Formula  Symmetry  Theory  Resistivity times mean free path along best axis [×10⁻¹⁶ Ω m²]
Ti₃Si₄  Cmmm, no. 65  ML-r2SCAN meta-GGA  16
Cu₅Pt₆Nb  Pbcm, no. 57  ML-r2SCAN meta-GGA  12
MoIn₄Ti₁₂Zr₃N₁₆  R3m, no. 160  ML-r2SCAN meta-GGA  15
Ru₁₂Zr₃Sc  P4/mmm, no. 123  ML-r2SCAN meta-GGA  6.2